Estimates, from a fitted model

For each compound: ML-estimated C13 [gigapascals]; ML-estimated Debye temperature [K]; ML-estimated enthalpy of formation ΔH_f [eV/atom]
SeO = 9.5 189 -0.55
Cd2MnO4 = 117 364 -1.59